| formula | symmetry | system | theory | remark | result |
|---|---|---|---|---|---|
| CaMgH₄ | Cmc2₁, No. 36 | - | ML-r²SCAN | - | E_f -0.44 eV/atom |
| (71-2)-oriented La₂CoMnO₆ surface | C2/m, No. 12 | - | ML-r²SCAN | - | surface energy γ 1.30 J m⁻² |
| Bi3Al5O12 | Ia-3d | Mg on Bi's site | ML-r2SCAN with HSE06 band edges | further charges may be stable | (0/−1) defect level above the top of the valence band 0.88 eV |
| Ag₂MgSiTe₄ | I-4, No. 82 | - | ML-r²SCAN | - | high-frequency dielectric constant ε_∞ (r2SCAN) 7.93 |
| Pm₂Co₃FeGe₄ | P-4m2, No. 115 | Co/Fe site exchange, charge: 0 | ML-r²SCAN | - | energy cost of swapping two nearby atoms -0.02 eV |
| Ba3PtZrS6 | C2/c | - | ML-r²SCAN | - | shear elastic modulus 24.8 GPa |
| PmMg₄Ge₂IrRh₃ | I-4, No. 82 | - | ML-r²SCAN | - | B_0 112 GPa |
| amorphous Si43B26Ti23P8 oxide | - | - | ML-r2SCAN+rVV10 | a learned potential made the glass | elastic modulus (E) 53 GPa |
| InAlP (62.5% In)/GaAs heterojunction, coherently strained to (110)-oriented Ge | - | - | ML-HSE06+SOC | this method failed a lab check | E_c(GaAs) - E_c(In₀.₆₂₅Al₀.₃₇₅P) -0.18 eV |
| CaAl2 on ZnO(10-10) | - | - | ML-r²SCAN | - | interface energy E_int -3.87 J m⁻² |
| P2₁/m Ta₂Se₃(10-1) with a Pm-3m SrZrO₃(100) overlayer | - | - | ML-r2SCAN+rVV10 | this method failed a lab check | work of separation 0.60 J m⁻² |
| AgTaMoS₄ | Cmcm, No. 63 | - | ML-r²SCAN | without LO-TO splitting | highest optical phonon frequency at Γ 438 cm-1 |
| Sr₁₃Hf₉Ti₃Be₄O₄₁ | P2₁/m, No. 11 | neutral missing Ti atom, Ti-rich growth conditions | ML-r²SCAN | - | E_form 14.48 eV |
| ZrH on ZnO(10-10) | - | - | ML-r2SCAN with HSE06 band edges | this method failed a lab check | electron injection barrier -0.11 eV |
| glassy Se₀.₇₁Ga₀.₂₂S₀.₀₇ | - | - | ML-r2SCAN with HSE06's shift | a learned potential made the glass; this method failed a lab check | predicted Tauc gap energy E_T 1.33 eV |
| In₂O₃(110) (bixbyite type)/NiAl(110) interface | - | - | ML-r2SCAN+rVV10 with HSE06 band edges | - | electron injection barrier -0.34 eV |
| Ca | P63/mmc | dilute Ag solute | ML-r²SCAN | - | enthalpy of solution from the pure element 0.06 eV |
| Sr₃Al₂Si₃O₁₂ | Ia-3d, No. 230 | Sr antisite on the Al site | ML-HSE06 | further charges may be stable | (0/−1) defect level above the top of the valence band 1.00 eV |
| (102)-oriented Y₃Zn₂ surface | P4/mmm, No. 123 | - | an ML model of the study of adsorption in HSE06+D4 (starting from r2SCAN's structures) | - | S adsorption energy (HSE06+D4) -3.88 eV |
| Y2RuCu | P4/mmm | - | ML-r²SCAN | - | shear elastic modulus 39.8 GPa |
| Mn₂AsTe | P6₃/mmc, No. 194 | - | ML-rev-vdW-DF2 | - | E_f -0.02 eV/atom |
| (0001)-oriented TaZn₂ surface | P6₃/mmc, No. 194 | - | ML-r²SCAN | - | work function Φ 4.36 eV |
| (01-12)-oriented HfPd₂AuF₈ surface | P-3m1, No. 164 | - | ML-r²SCAN | - | r²SCAN ΔE_ads(O) 2.42 eV |
| glassy Ge₀.₈₂Sb₀.₁₈ | - | - | ML-r2SCAN with HSE06's shift | a learned potential made the glass; this method failed a lab check | predicted Tauc gap energy E_T 0.29 eV |
| P2/c MgWO4(010) on I4/mmm SrO2(001) | - | - | ML-r2SCAN+rVV10 with HSE06 band edges | - | E_v(MgWO₄) - E_v(SrO₂) -1.57 eV |
| P21/c Sr2B2O5(001) on F-43m ErAuSn(110) | - | - | ML-r2SCAN+rVV10 with HSE06 band edges | 4f levels left out | E_v(Sr₂B₂O₅) - E_v(ErAuSn) -4.61 eV |
| EuRuCdH₆ | F-43m, No. 216 | Ag substituting for Cd | ML-HSE06 | further charges may be stable | (0/−1) defect level above the top of the valence band 0.46 eV |
| C₁₅H₁₇N₃O₃S | P-1, No. 2 | - | ML-r2SCAN+rVV10 | - | hole eff. mass 11.1 m₀ |
| ilmenite-structured ZnTiO₃(0001)/Cu(111) interface | - | - | ML-r2SCAN+rVV10 with HSE06 band edges | - | electron injection barrier 2.17 eV |
| Nb₂O₅ | C2/m, No. 12 | O vacancy migration, ion charge: -2, path: the easiest | ML-HSE06 on a learned potential's paths | - | migration barrier E_m 0.80 eV |
| LiNb₂O₆ | P4₂/mnm, No. 136 | - | ML-r²SCAN | - | predicted bandgap energy 0.00 eV |
| MnCa(SO4)3 | R3c | - | ML-r2SCAN+U | - | shear elastic modulus 19.6 GPa |